| Crystal | Space group | Method | CBM effective mass [m_0] |
|---|---|---|---|
| Zn3In4O9 | C2/c, no. 15 | ML-r2SCAN | 0.205 |